Machine-learning estimates, not calculations

crystal	functional	ideal work of separation [J/m2]
orthorhombic Sr2Ta2O7(010)/orthorhombic KCuO2(110) interface	ML-predicted r2SCAN+rVV10	0.66
orthorhombic Ag3Sn(001)/bcc Li(100) interface	ML-predicted r2SCAN+rVV10	1.69
hexagonal Nb2GaC(0001)/hexagonal Pd2Si(11-21) interface	ML-predicted r2SCAN+rVV10	4.08
hexagonal Sm(0001)/cubic Ir(111) interface	ML-predicted r2SCAN+rVV10	4.43